Estimated by a model fitted to DFT

| crystal | symmetry | case | theory | migration barrier [eV] |
|---|---|---|---|---|
| InGaAs2 | P-4m2 | hafnium hopping between interstitial positions, ordered zinc-blende, charge state +4 | ML-estimated HSE06 | 1.75 |